At the ML-r2SCAN level, the (10-11) surface of Li2BAu3 [P-62m] shows a vacuum work function of 3.8 eV.